ML-DFT-r2SCAN predicts that AgCo4F8 (C2/m) has a longitudinal wave velocity of 4.20 km s⁻¹.

ML-r²SCAN+rVV10 shifted to the HSE06 gap gives C4H14PtAs8O6 (#2) a birefringence Δn at long wavelengths of 0.173.

ML-r²SCAN+rVV10 gives Rb2TcBr5Cl (#107) a predicted minimum direct band gap of 1.78 eV.

ML-DFT-r2SCAN predicts that NaCrSiO4 (#62) has an energy gain of the FM state over the most stable alternative spin configuration of -7 meV per magnetic atom.

ML-DFT-r2SCAN gives SbS4ClF9 (#139) a r2SCAN band gap before spin-orbit correction of 1.17 eV.

ML-r²SCAN+rVV10 shifted to the HSE06 gap gives K2Na4Li3Hg3Cl15 (#36) a long-wavelength refractive index of 1.73.

ML-DFT-r2SCAN predicts that La2Mg4AlSi2Ge (#15) has a minimum unscreened ħω_p over polarizations of 1.91 eV.

ML-DFT-r2SCAN predicts that CePt4Zn (#65) has a reflectivity (633 nm) of 60.5 %.

ML-r²SCAN+rVV10 gives Li3Sc2Cl9 (#194) an atomic volume of 22.6 Å³/atom.

ML-DFT-r2SCAN gives Nd2Pd2S7 (#227) (at 300 K) a phonon frequency below which 90% of the heat is carried of 110 1/cm.

ML-DFT-r2SCAN predicts that ThB3 (#157) has a Young's modulus of 309 GPa.

ML-DFT-r2SCAN predicts that Zr4TiAlFe3Cu5 (#187) has an electronic density of states at the Fermi level N(E_F) of 0.71 per eV per atom.

ML-r²SCAN+rVV10 shifted to the HSE06 gap predicts that Pa3Pd2I3Cl4O10 (#63) has a RI at 589 nm (along c) of 2.54.

ML-DFT-r2SCAN gives RaCu3Ti4O12 (#204) a ∂E_g/∂p of 1 meV/GPa.

ML-DFT-r2SCAN predicts that a neutral vacant C site (Va_C) in MoFeC (#63) (C-rich) has a change in net magnetic moment of 0.33 Bohr magnetons.

ML-r²SCAN+rVV10 predicts that Rb5La2Br12 (#12) has a cohesive energy E_c of 3.51 eV/atom.